ML-r2SCAN meta-GGA gives CaMn4Bi8Pb3O32 [C2, no. 5] a stiffness coefficient c44 of 53.9 GPa.
ML-r2SCAN meta-GGA gives Sn5TeS4 [Cmc21, no. 36] a stiffness coefficient c44 of 13.0 GPa.
ML-r2SCAN meta-GGA gives ScMo6S8 [R-3] a stiffness coefficient c44 of 48.4 GPa.
ML-r²SCAN+U predicts that RbNiInBr6 [P312, no. 149] has a stiffness coefficient c44 of 7.3 GPa.
ML-r2SCAN meta-GGA predicts that Sc3AgIn8 [P3m1, no. 156] has a stiffness coefficient c44 of 25.0 GPa.
ML-r²SCAN+U predicts that Ba2VWO6 [P21/c, no. 14] has a stiffness coefficient c44 of 87.4 GPa.
ML-r²SCAN+U gives CdMg(AsS4)(SH) [Pnma, no. 62] a stiffness coefficient c44 of 15.3 GPa.
ML-r2SCAN meta-GGA predicts that Mg3Cu2Sn7 [R-3m, no. 166] has a stiffness coefficient c44 of 11.6 GPa.
ML-r2SCAN meta-GGA predicts that SrBiO2Cl [P21/m, no. 11] has a stiffness coefficient c44 of 21.8 GPa.
ML-r²SCAN+rVV10 gives CuNi3S8 [R-3, no. 148] a stiffness coefficient c44 of 57.4 GPa.
ML-r2SCAN meta-GGA gives CaYRh2Al4 [Amm2, no. 38] a stiffness coefficient c44 of 33.8 GPa.
ML-r2SCAN meta-GGA gives Ca5In2Ge [I4/mcm, no. 140] a stiffness coefficient c44 of 25.4 GPa.